Machine-learning estimates, not calculations

## 3C-silicon carbide, Fe-F pair (Fe_C–Fᵢ)
ML-hybrid DFT (HSE06) results
E_bind for neutral pair from neutral constituents (isolated defects minus complex): 2.65 eV